Estimates for ideal, clean interfaces

| Compound | Functional | Remark | Work of separation [J/m²] |
|---|---|---|---|
| Pnma TiB(210) on Im-3m W(100) | ML-estimated r²SCAN+rVV10 | - | 6.11 |
| C2/m TiO(001) on P6/mmm BaAg5(11-21) | ML-estimated r²SCAN+rVV10 | - | 1.49 |
| Ti2O (01-11) [P-3m1]/Li2S (111) [Fm-3m] interface | ML-estimated r²SCAN+rVV10 | this method failed a lab check: work of separation | 0.7 |
| Nb2O5 (001) [C2/c]/LiC (101) [Immm] interface | ML-estimated r²SCAN+rVV10 | - | 0.58 |
| Cmcm Y3Ge4(001) on Pnma SrRuO3(100) | ML-estimated r²SCAN+rVV10 | - | 2.55 |
| LaPb3 (110) [Pm-3m]/Pt2Si (100) [I4/mmm] interface | ML-estimated r²SCAN+rVV10 | - | 2.19 |
| Pnma LaAsTe(001) on P63/mmc Li3P(10-10) | ML-estimated r²SCAN+rVV10 | - | 1.36 |
| P63/mmc PtSn(10-10) on I-42d CuGaSe2(101) | ML-estimated r²SCAN+rVV10 | this method failed a lab check: work of separation | 0.87 |
| SrPd2 (100) [Fd-3m]/PdSi (011) [Pnma] interface | ML-estimated r²SCAN+rVV10 | - | 2.77 |
| TaSe3 (10-2) [P21/m]/Co (100) [Fm-3m] interface | ML-estimated r²SCAN+rVV10 | - | 2.08 |
| Fe3Si (100) [Fm-3m]/AlInAs2 (100) [P-4m2] [zincblende (110)] interface | ML-estimated r²SCAN+rVV10 | this method failed a lab check: work of separation | 2.4 |
| P42/n Zr3Si(110) on F-43m AlAs(110) | ML-estimated r²SCAN+rVV10 | this method failed a lab check: work of separation | 2.63 |